{"formula": "Mg2BaZnS4", "sg": "I-42m", "case": "(106) surface", "xc": "ML-r2SCAN+rVV10", "surface energy [J/m2]": 0.71}
{"formula": "monoclinic Na₂BeGeO₄(102̄) slab", "sg": "P2₁/c, no. 14", "case": "from the bulk band edges", "xc": "ML-r²SCAN", "ionization potential [eV]": 5.86}
{"formula": "F-43m SiC(110) on I4/mmm Sr2ZnN2(001)", "xc": "ML-r2SCAN+rVV10 with HSE06 band edges", "valence offset (film less substrate) [eV]": -1.04}
{"formula": "GaAs0.5Sb0.5/Al0.4375Ga0.5625As0.3125Sb0.6875 on InP(001)", "xc": "ML-HSE06 + spin-orbit coupling", "remark": "this method failed a lab check", "hole barrier from the first layer into the second [eV]": -0.01}
{"formula": "InAl2As3", "sg": "P-4m2", "xc": "ML-HSE", "estimated band gap [eV]": 1.91}
{"formula": "interface of β-Al₀.₂₅In₀.₂₅Ga₁.₅O₃ with β-Al₁.₅In₀.₂₅Ga₀.₂₅O₃ (substrate: β-Al₀.₇₅In₀.₂₅GaO₃(001))", "xc": "an ML model of a dielectric-dependent hybrid + spin-orbit coupling", "remark": "this method failed a lab check", "electron barrier from the first layer into the second [eV]": 0.85}
{"formula": "TaMnFeCo", "sg": "F-43m", "case": "(110) surface", "xc": "ML-r²SCAN", "work function [eV]": 4.66}
{"formula": "Be(0001) on B2O3(01−11) (trigonal boria structure)", "xc": "ML-r2SCAN+rVV10 with HSE06 band edges", "electron barrier [eV]": 3.90}